According to ML-DFT-HSE06, the BiAlWO$_{6}$(100) surface in Pna2$_{1}$, orthorhombic (from the bulk band edges) has an ionization potential (IP) of 7.70 eV.
At the ML-DFT-r2SCAN level, the Ga$_{2}$Al$_{2}$GeO$_{8}$(023) surface in C2/m, monoclinic (from the bulk band edges) shows an ionization potential (IP) of 8.38 eV.
According to ML-DFT-HSE06, the ErCrF$_{6}$(10-13) surface in P312, trigonal (from the bulk band edges) (remark: 4f levels left out) has an ionization potential (IP) of 9.54 eV.
At the ML-DFT-r2SCAN level, the RbPO$_{3}$NH$_{3}$(001) surface in P2$_{1}$/c, monoclinic (from the bulk band edges) shows an ionization potential (IP) of 5.94 eV.
According to ML-r2SCAN+U, the (10-11) surface of MgNiF6 in R-3 (from the bulk band edges) has an ionization potential (IP) of 10.81 eV.
According to ML-DFT-HSE06, the (001) surface of AgMg2AlS4 in I-42m (from the bulk band edges) has an ionization potential (IP) of 7.90 eV.
At the ML-DFT-HSE06 level, the CaZnS$_{2}$(10-12) surface in P3m1, trigonal (from the bulk band edges) shows an ionization potential (IP) of 5.57 eV.
At the ML-DFT-HSE06 level, the MnPtO$_{3}$(0001) surface in R-3, rhombohedral (from the bulk band edges) shows an ionization potential (IP) of 5.43 eV.
According to ML-DFT-HSE06, the Al$_{12}$Zn$_{4}$Si$_{2}$Te$_{17}$(20-1) surface in C2/m, monoclinic (from the bulk band edges) has an ionization potential (IP) of 5.05 eV.
According to ML-DFT-HSE06, the HgBe$_{2}$Te$_{3}$(010) surface in Cc, monoclinic (from the bulk band edges) has an ionization potential (IP) of 5.43 eV.
At the ML-DFT-HSE06 level, the (010) surface of Pt4H14CdCl4N2 in P21/c (from the bulk band edges) shows an ionization potential (IP) of 6.16 eV.
According to ML-DFT-HSE06, the LiAgBi$_{2}$S$_{4}$(111) surface in P2/m, monoclinic (from the bulk band edges) has an ionization potential (IP) of 4.73 eV.